Surrogate-model predictions

Within ML-estimated r2SCAN+rVV10, Pm-3m MgPd(110) on P-43m Cu3TaSe4(110) (remark: this method failed a lab check: work of separation) is found to have a work of separation W$_{sep}$ of 1.14 J/m^2.